# Estimates from a network trained on simulations for materials that may not exist (not calculations)

rhombohedral Ra4Nb2TeO12 (R3m), radium monovacancy, defect formation energy minimized over growth conditions / ML-r2SCAN with HSE06 band edges (remark: further charges may be stable) / formation energy with Fermi level at valence band top (charge +2) 2.30 eV